Predictions of a model fitted to DFT for known or invented materials.

Formula  Space group  Functional  Remark  Result
Y3Hf9Co4N6  P2/c, no. 13  ML-r²SCAN  -  estimated band-gap energy 0.0 eV
B2 NdZn(111)/tetragonal MnF2(110)  -  ML-r2SCAN+rVV10  this method failed a lab check  work of separation W_sep 1.4 J/m2
(20-21) Sc3Co6Si4Sn surface  P-62m, no. 189  ML-r²SCAN  -  electron work function 4.1 eV
Hg7Cd16OsSe16Te8  P2_1/m, no. 11  ML-r²SCAN  -  formation energy from the elements -0.5 eV atom⁻¹
Y2PtSe4  P21/c  ML-HSE06  -  high-frequency dielectric constant 9
(10-14) CsAmS2 surface  R-3m, no. 166  ML-r2SCAN+rVV10  -  electron work function 3.6 eV
CdS0.875Se0.125/InAs on InP(001)  -  ML-HSE06 + SOC  this method failed a lab check  valence band offset of CdS0.875Se0.125 with respect to InAs -1.4 eV
SiGe(110)–VPd2 interface  -  ML-r2SCAN with HSE06 band edges  this method failed a lab check  electron Schottky barrier 0.8 eV